{"compound": "BaK2SiS4", "space_group": "I222", "system": "(001) surface, from the bulk band edges", "method": "ML-HSE06", "ionization potential (IP) [eV]": 4.49}
{"compound": "CoScCrO₄(121)", "space_group": "Imma", "system": "from the bulk band edges", "method": "ML-r2SCAN", "ionization potential (IP) [eV]": 5.12}
{"compound": "MgZnGe₃Te₅(112̄0)", "space_group": "R3m", "system": "from the bulk band edges", "method": "ML-r2SCAN+rVV10", "ionization potential (IP) [eV]": 5.00}
{"compound": "Pr2CuO4", "space_group": "I4/mmm", "system": "(111) surface, from the bulk band edges", "method": "ML-HSE06", "remark": "4f levels left out", "ionization potential (IP) [eV]": 5.89}
{"compound": "BeZrO3", "space_group": "R-3", "system": "(01-12) surface, from the bulk band edges", "method": "ML-r2SCAN", "ionization potential (IP) [eV]": 6.40}
{"compound": "Mn2O3", "space_group": "C2/c", "system": "(010) surface, from the bulk band edges", "method": "ML-HSE06", "ionization potential (IP) [eV]": 6.68}
{"compound": "HgNiF6", "space_group": "R-3m", "system": "(11-26) surface, from the bulk band edges", "method": "ML-r2SCAN+U", "ionization potential (IP) [eV]": 9.75}
{"compound": "LiH₂PO₃(210)", "space_group": "Pna2₁", "system": "from the bulk band edges", "method": "ML-r2SCAN", "ionization potential (IP) [eV]": 7.81}
{"compound": "CuMgFeF₆(100)", "space_group": "P4₂nm", "system": "from the bulk band edges", "method": "ML-r2SCAN+U+rVV10", "ionization potential (IP) [eV]": 6.31}
{"compound": "BeHfVO₅(100)", "space_group": "C2/c", "system": "from the bulk band edges", "method": "ML-HSE06", "ionization potential (IP) [eV]": 6.51}
{"compound": "Rb₂Al₂O(AsO₄)₂(112)", "space_group": "P1̄", "system": "from the bulk band edges", "method": "ML-r2SCAN", "ionization potential (IP) [eV]": 7.57}
{"compound": "Ba3O2Te", "space_group": "I4/mmm", "system": "(103) surface, from the bulk band edges", "method": "ML-r2SCAN", "ionization potential (IP) [eV]": 3.14}
{"compound": "K2NaUSeClO7", "space_group": "P21/m", "system": "(010) surface, from the bulk band edges", "method": "ML-r2SCAN", "ionization potential (IP) [eV]": 6.13}
{"compound": "Sr₂InF₈(110)", "space_group": "C2/m", "system": "from the bulk band edges", "method": "ML-HSE06", "ionization potential (IP) [eV]": 9.15}
{"compound": "CaF2", "space_group": "P212121", "system": "(101) surface, from the bulk band edges", "method": "ML-r2SCAN+rVV10", "ionization potential (IP) [eV]": 8.70}
{"compound": "BiPO₄(010)", "space_group": "Pbcn", "system": "from the bulk band edges", "method": "ML-HSE06", "ionization potential (IP) [eV]": 8.51}
{"compound": "Ra₆Te₂Se₃S(100)", "space_group": "C2/m", "system": "from the bulk band edges", "method": "ML-HSE06", "ionization potential (IP) [eV]": 4.76}
{"compound": "Gd2Mo4O15", "space_group": "P-1", "system": "(1-10) surface, from the bulk band edges", "method": "ML-HSE06", "ionization potential (IP) [eV]": 8.64}
{"compound": "Sr7Ge2Te3", "space_group": "P1", "system": "(33-1) surface, from the bulk band edges", "method": "ML-r2SCAN+rVV10", "ionization potential (IP) [eV]": 3.06}
{"compound": "Na₄SnSe₄(001)", "space_group": "P4̄2₁c", "system": "from the bulk band edges", "method": "ML-r2SCAN", "ionization potential (IP) [eV]": 4.69}
{"compound": "Fe2O3", "space_group": "P21/m", "system": "(011) surface, from the bulk band edges", "method": "ML-r2SCAN+rVV10", "ionization potential (IP) [eV]": 6.94}
{"compound": "ordered Cd₀.₅Mg₀.₅O₂(010)", "space_group": "C2/m", "system": "from the bulk band edges", "method": "ML-HSE06", "ionization potential (IP) [eV]": 6.02}
{"compound": "Bi₂OSe₂(001)", "space_group": "Pnma", "system": "from the bulk band edges", "method": "ML-HSE06", "ionization potential (IP) [eV]": 5.71}
{"compound": "K₂Fe(SO₄)₂·6H₂O Tutton salt(102̄)", "system": "from the bulk band edges", "method": "ML-HSE06", "ionization potential (IP) [eV]": 4.89}